These calculated values have been blurred a little, so none is exact

approximate HSE06 predicts that Be(Al) diffusing via V(Al), q = -4 in AlAs (F-43m) (zinc-blende) (remark: The guest and the vacancy have formal charges of one sign, so they may repel, and be kept together only by the definition) has a diffusion barrier (in all three dimensions) of 2.1 eV.